Machine-learning estimates, not calculations

## HfO2 (space group Pca21), Nb_Hf-Ta_Hf complex
ML-HSE06 results
remark: shallow levels aren't counted
ε(-6/-8) measured down from the conduction band edge: 0.01 eV

## bixbyite In2O3, N on O's site next to Ta on In's site
ML-HSE06 results
remark: shallow levels aren't counted
ε(+5/+3) measured down from the conduction band edge: 1.95 eV

## α-quartz SiO2, Be on Si's site next to interstitial F
ML-estimated HSE06 results
remark: shallow levels aren't counted
energy of the -1/-2 transition below the conduction band bottom: 3.4 eV

## alpha-Al2O3, I on O's site next to interstitial Fe
ML-HSE06 results
remark: shallow levels aren't counted
charge transition level (+4/+3) below the conduction band minimum: 6.97 eV

## 4H-SiC, F on Si's site next to Te on C's site
ML-estimated HSE06 results
remark: shallow levels aren't counted
charge transition level (+2/+1) below the conduction band minimum: 2.18 eV

## wurtzite AlN, substitutional C on the N site as a nearest neighbour of the P_N substitutional defect
ML-HSE06 results
remark: shallow levels aren't counted
transition level below conduction band (+3/+2): 5.08 eV

## rhombohedral LaAlO3, complex of Be replacing an Al atom and Sr substituting for La
ML-HSE06 results
remark: shallow levels aren't counted
transition level below conduction band (-1/-2): 4.42 eV

## rock-salt MgO, Ge occupying one Mg site as a nearest neighbour of the Mg_i defect
estimated HSE06 results
remark: shallow levels aren't counted
transition level below conduction band (+2/0): 1.76 eV

## orthorhombic Si2N2O, nearest-neighbor pair of Se substituting for O and Al substituting for Si
ML-predicted HSE06 results
remark: shallow levels aren't counted
ε(+1/0) measured down from the conduction band edge: 5.26 eV

## c-Si, Au_Si-Au_Si complex
surrogate HSE06 results
remark: shallow levels aren't counted
0/-1 transition level relative to the CBM (downward): 0.47 eV

## monoclinic ZrO2, Hf_Zr substitutional defect paired with the Be interstitial at nearest-neighbour distance
ML-estimated HSE06 results
remark: shallow levels aren't counted
transition level below conduction band (+2/0): 0.94 eV

## cubic GaAs, one Te atom in place of a host As atom with Cl substituting for As as its nearest neighbour
surrogate HSE06 results
remark: shallow levels aren't counted
transition level below conduction band (+3/+1): 0.73 eV